Predictions of a model fitted to DFT for possibly hypothetical materials

Formula, Method, Energy per unit interface area [J m⁻²]
Zr5Si3/AlGaAs2(110) contact, ML-r2SCAN, 0.5
YZn12 on Ga2AsSb(001), ML-r2SCAN, 0.6
HfPd3 on 4H-SiC(000-1), ML-r2SCAN, 1.6
NiAl/CdZnTe2(001) contact, ML-r2SCAN, 1.3
LaSn3 on AlGaN2(0001), ML-r2SCAN, 0.8
PtSn/AlGaSb2(110) contact, ML-r2SCAN, 0.3
Zn/InGaAs2(110) contact, ML-r2SCAN, 0.6
ErPt3 on AlN(000-1), ML-r2SCAN, 1.7
MoSi2/BeTe(001) contact, ML-r2SCAN, 2.2
Zr3Si2 on GaN(10-10), ML-r2SCAN, 0.6
Sn on AlN(10-10), ML-r2SCAN, 1.9
Ir2Si/GaP(001) contact, ML-r2SCAN, 0.8
Gd/BeTe(001) contact, ML-r2SCAN, -1.8
TaS2 on SiGe(001), ML-r2SCAN, 0.5
Sc/InP(110) contact, ML-r2SCAN, -3.6
IrTe2 on Ga2AsSb(110), ML-r2SCAN, 0.4
CuSe2 on InP(001), ML-r2SCAN, 0.1
Ta2AlC on c-BN(110), ML-r2SCAN, 3.0
Ti3Pt/N-terminated diamond(001) contact, ML-r2SCAN, 1.2
NbPtSi/AlN(0001) contact, ML-r2SCAN, 2.5
ZrRu/Ga2AsSb(001) contact, ML-r2SCAN, 0.6
Ti5Si3 on InAlP2(001), ML-r2SCAN, 0.1
YIr/InAlP2(001) contact, ML-r2SCAN, -0.5
PtSi/AlP(110) contact, ML-r2SCAN, 0.8